Estimates for ideal, clean interfaces

| compound | functional | remark | work of separation [J/m²] |
|---|---|---|---|
| P42/ncm AuI(001) on Pca21 ZrO2(110) | ML-r²SCAN+rVV10 | - | 0.4 |
| R-3m LiPb(01-12) on P212121 GeF2(101) | ML-r²SCAN+rVV10 | this method failed a lab check: work of separation | 0.59 |
| film of thorium monotelluride (111) [Pm-3m] on iron diphosphide (001) [Pnnm] | ML-r²SCAN+rVV10 | this method failed a lab check: work of separation | 3.64 |
| rhombohedral RbLaS2(10-14) covered by tetragonal LaCuOSe(101) | ML-r²SCAN+rVV10 | - | 0.6 |
| Al(111) on W2C(101) (ζ-Fe2N structure) | ML-r²SCAN+rVV10 | this method has passed no lab check, and failed one on pairs that react | 3.4 |
| I4/mmm TaNi2(112) on Cmcm TaB(010) | ML-r²SCAN+rVV10 | - | 6.16 |
| P63/mmc Ti(10-10) on Pm-3m LaSn3(110) | ML-r²SCAN+rVV10 | - | 3.25 |
| film of TaRu (101) [P4/mmm] on lutetium (0001) [P6<sub>3</sub>/mmc] | ML-r²SCAN+rVV10 | - | 3.79 |
| film of titanium disulfide (0001) [P-3m1] on HgCdO<sub>2</sub> (11-1) [C2/m] | ML-r²SCAN+rVV10 | - | 0.46 |
| film of Mn<sub>2</sub>Au (001) [I4/mmm] on potassium hexachloropalladate(IV) (100) [Fm-3m] | ML-r²SCAN+rVV10 | this method failed a lab check: work of separation | 1.76 |
| film of zinc selenide (110) [F-43m] on antimony selenide (100) [Pnma] | ML-r²SCAN+rVV10 | - | 0.29 |
| Pm-3m NdCd(110) on I-42d CuGaS2(110) | ML-r²SCAN+rVV10 | this method failed a lab check: work of separation | 1.92 |
| I4/mmm In(101) on P-3m1 SrMg2As2(10-11) | ML-r²SCAN+rVV10 | this method failed a lab check: work of separation | 0.7 |
| film of tantalum ditelluride (20-1) [C2/m] on zinc pyrovanadate (110) [C2/m] | ML-r²SCAN+rVV10 | this method failed a lab check: work of separation | 0.28 |
| film of calcium (001) on baddeleyite-type zirconia (−111) | ML-r²SCAN+rVV10 | this method failed a lab check: a work of adhesion's change between two substrates | 1.31 |
| film of Ga<sub>2</sub>AsP (100) [P-4m2] [zincblende (110)] on PbTi<sub>3</sub>O<sub>7</sub> (100) [P2<sub>1</sub>/m] | ML-r²SCAN+rVV10 | - | 0.93 |